ML estimates for materials that may not exist

When P-3m1 Pd3P2S8(0001) on R-3m MgAl2Se4(0001) is calculated with ML-r²SCAN+rVV10 with HSE06 band edges, the Ev(Pd₃P₂S₈) - Ev(MgAl₂Se₄) is -1.68 eV. When trigonal lithium lanthanum vanadium oxide Li₄LaV₇O₁₄ in P3m1 is calculated with ML-r²SCAN, the Drude plasma energy ħΩ_p is 0.59 eV. When Mn(Sn) in trigonal SnBiSbO₆ in P3̄1c is calculated with ML-HSE06 (remark: further charges may be stable), the ε(0/-) − Ev is 1.60 eV. We ran ML-r²SCAN on Ca6In2Ga in P-62m and found that its shear modulus G is 17.0 GPa. When TlSbTe₂(0001) on a HfS₂(0001) substrate is calculated with ML-r²SCAN+rVV10 with HSE06 band edges, the Ev(TlSbTe₂) - Ev(HfS₂) is 1.70 eV. When the Al₀.₇₅Ga₀.₂₅As₀.₁₈₇₅P₀.₅₆₂₅Sb₀.₂₅–Zn₀.₂₅Cd₀.₇₅S₀.₈₁₂₅Se₀.₁₈₇₅ heterointerface grown on Ge(110) is calculated with ML-HSE06 + spin-orbit coupling (remark: this method failed a lab check), the Ec(Zn₀.₂₅Cd₀.₇₅S₀.₈₁₂₅Se₀.₁₈₇₅) - Ec(Al₀.₇₅Ga₀.₂₅As₀.₁₈₇₅P₀.₅₆₂₅Sb₀.₂₅) is -0.63 eV. We ran ML-r²SCAN on cubic CsScRuC₆N₆ in F4̄3m and found that its shear modulus G is 16.0 GPa. When GaN(101̄0) contacted by Y₃Ge₅ is calculated with ML-r²SCAN with HSE06 band edges (remark: this method failed a lab check), the electron injection barrier is 0.90 eV. We ran ML-r²SCAN+rVV10 on triclinic magnesium aluminum telluride MgAlTe₂ in P1̄ and found that its hole mass is 0.92 m_0. When Zn(0001)/InSe monolayer is calculated with ML-r²SCAN+rVV10, the work per unit area to rigidly separate the interface is 0.35 J/m². When the AlₓGa₁₋ₓP (x = 0.25)–InₓGa₁₋ₓAs (x = 0.1875) heterointerface grown on InP(110) is calculated with ML-HSE06 + spin-orbit coupling (remark: this method failed a lab check), the Ec(In₀.₁₈₇₅Ga₀.₈₁₂₅As) - Ec(Al₀.₂₅Ga₀.₇₅P) is -0.35 eV. We ran ML-r²SCAN on monoclinic AlSF in P2₁/c (at a temperature of 300 K) and found that its isotopically pure lattice thermal conductivity is 4.2 W/mK. We ran ML-HSE06 on SrSn3O4 in R-3m and found that its predicted band gap is 1.83 eV. We ran ML-r²SCAN on monoclinic aluminum fluoride Al₃F₈ in Cc and found that its electronic part of the relative permittivity at the r²SCAN level is 2.04. When amorphous Al36As26Sn21W17 oxide is calculated with ML-r²SCAN+rVV10 (remark: a learned potential made the glass), the mass per unit volume is 4.80 g/cm3. We ran ML-r²SCAN on monoclinic Ni₈Si₂B in C2/m and found that its Drude plasma energy ħΩ_p is 3.80 eV. We ran ML-r²SCAN on hexagonal CrMn₂Ta₂₁B₁₂C₁₈ in P6₃/mmc and found that its Drude plasma energy ħΩ_p is 2.39 eV. We ran ML-r²SCAN on monoclinic Ba₂GeAs₂ in P2₁/c and found that its B0 is 37.6 GPa. We ran ML-HSE06 on the (20-1) surface of CaAsS3 in C2/m (from the bulk band edges) and found that its VBM depth below vacuum is 6.56 eV. When orthorhombic PdGe₃O₈ in Cmmm (temperature: 300) is calculated with ML-r²SCAN, the average lattice thermal conductivity κL at 300 K without isotope scattering (Boltzmann transport equation, r2SCAN) is 43 W/mK. We ran ML-r²SCAN on tetragonal Co₁₀Y₃Ca₂B₁₀Sb₅ in I4/mmm and found that its predicted band gap is 0.00 eV. When F in Ag at 700 K is calculated with ML-r²SCAN, the Gibbs free energy of grain boundary segregation is -0.60 eV. When the interchange of one Y atom and one C atom in trigonal Y₄CN₂ in P3̄m1 (charge: 0) is calculated with ML-r²SCAN, the formation energy of a close antisite pair is 7.15 eV. We ran ML-r²SCAN with HSE06's shift on amorphous Si79Cr21 oxynitride with 48% N (remark: a learned potential made the glass; this method failed a lab check) and found that its predicted Eg (Tauc) is 3.73 eV. When orthorhombic Cu₂SrSi₂O₇ in Pnma is calculated with ML-r²SCAN and HSE06, the electronic contribution to the dielectric constant is 3.06. When amorphous Bi64La21Lu15 oxide is calculated with ML-r²SCAN with HSE06's shift (remark: a learned potential made the glass; this method failed a lab check), the predicted Eg (Tauc) is 3.14 eV. We ran ML-r²SCAN on rhombohedral titanium platinum carbide Ti₃Pt₄C₂ in R3̄m and found that its room-temperature resistivity is 44.2 μΩ-cm. When the (001) surface of BTeS in P21/c (from the bulk band edges) is calculated with ML-HSE06, the VBM depth below vacuum is 5.32 eV. We ran ML-r²SCAN on the monoclinic intermetallic FeRhIr₂ (101̄) surface in C2/m and found that its surface energy is 2.58 J/m². When Seᵢ diffusion in rhombohedral cadmium mercury selenide CdHgSe₂ in R3m (path: the easiest) is calculated with ML-r²SCAN+rVV10 on a learned potential's paths, the migration barrier is 0.16 eV. When N(S) in orthorhombic Pt₃₁GeS₃₂ in Imm2 (under the most favorable growth conditions for the defect) is calculated with ML-r²SCAN+rVV10 with HSE06 band edges (remark: further charges may be stable), the defect formation energy at mid-gap is 2.87 eV. We ran ML-r²SCAN+rVV10 and HSE06 on NiGaF7 in Pmma and found that its static relative permittivity is 6.09.